Machine-learning estimates for known or invented materials (not first-principles results).

With ML-r2SCAN+rVV10, we obtain for tetragonal cesium lithium selenide CsLiSe in P4/nmm, No. 129 a κ_L,min of 0.38 W/m·K.